Machine-learning estimates, not calculations

1. wurtzite GaN, substitutional S on the N sublattice next to Y in place of one Ga atom: ML-HSE06 E_B (neutral) -0.15 eV
2. monoclinic HfO2 (P21/c), complex of a nitrogen atom occupying an oxygen site and phosphorus in place of one oxygen atom: estimated HSE06 (remark: shallow levels aren't counted) transition level below conduction band (+8/+6) 5.25 eV
3. 4H-SiC, 1NN complex of Zn at a site normally held by Si with substitutional Ga on the Si site: estimated HSE06 E_B (neutral) 0.28 eV
4. bixbyite Y2O3, Li_Y-S_O pair: estimated HSE06 (remark: shallow levels aren't counted) transition level above valence band (+4/+2) 0.93 eV
5. wurtzite BeO, Na replacing a Be atom beside substitutional La on the Be sublattice: surrogate HSE06 fixed-charge binding energy for La_Be(+1) + Na_Be(-1) → La_Be–Na_Be(0) 0.84 eV
6. Si, Sn_Si + V_Si complex carrying total charge -2, diamond-cubic: estimated r2SCAN kinetic barrier to long-range diffusion 1.57 eV
7. GeO2 (P42/mnm), diffusing Mo interstitials in the +3 charge state, rutile: ML-r2SCAN diffusion barrier 2.08 eV
8. diamond, B_C-Ni_i complex: ML-HSE06 energy lowering upon pairing, B_C(-1) + Ni_i(+1) → B_C–Ni_i(0) 1.58 eV
9. alpha-CaF2, first-neighbour pair formed by B on the Ca sublattice and the Hf-on-Ca substitution: ML-estimated HSE06 fixed-charge binding energy (q = +3) 0.04 eV
10. zinc-blende GaAs, substitutional aluminum on the gallium sublattice paired with a germanium atom occupying a gallium site: surrogate HSE06 binding energy for E_F pinned at the conduction band's bottom -0.02 eV
11. wurtzite AlN, extra O atom between lattice sites and one Ti atom in place of a host Al atom on neighbouring sites: surrogate HSE06 complex binding energy for total charge +1 0.52 eV
12. β-Ga2O3, one Be atom in place of a host Ga atom in the first coordination shell of the O interstitial: ML-estimated HSE06 (remark: shallow levels aren't counted) energy of the +2/+1 transition above the valence band top 0.53 eV